Properties predicted by machine learning for real and hypothetical materials

According to ML-r²SCAN+rVV10 with HSE06 band edges, a CuAu(101)/BaO-terminated barium titanate (001) stack has an n-SBH of 2.41 eV.
According to ML-r²SCAN with HSE06's shift, SiO₂-ZrO₂ glass (26 mol% ZrO₂, balance SiO₂) (remark: a learned potential made the glass; this method failed a lab check) has an estimated band gap energy by the Tauc method of 5.94 eV.
According to ML-DFT (r2SCAN), Pt₅BP(001) (space group P4/mmm) has a work function Φ of 5.61 eV.
At the ML-r²SCAN+rVV10 level, platinum(100) (Fm-3m)/chromium(110) (Im-3m) (remark: this method failed a lab check) shows a work of separation per unit area of 5.69 J m⁻².
At the ML-DFT (r2SCAN) level, AlZn₉Ni₁₂Ge₂ (space group P4/nmm) shows a shear modulus G of 55 GPa.
According to ML-DFT (r2SCAN), Si₆₉F₁₈N₁₁H₂ glass (mass density 2.191 g cm⁻³) (remark: a learned potential made the glass) has an εs of 12.7.
At the ML-DFT (r2SCAN) level, a neutral Ir vacancy in GaIr (space group P3₁21) (Ir-rich) shows a defect formation energy of 0.90 eV.
At the ML model of the study of a defect (r²SCAN, against HSE06's band edges, with one trapped carrier's self-interaction removed) level, Mn on Sn's site in Ba3SnO4 (space group Pmn21) (remark: further charges may be stable) shows a ΔHf of the defect at EF = E_VBM + Eg/2 in its most favorable growth limit of 0.97 eV.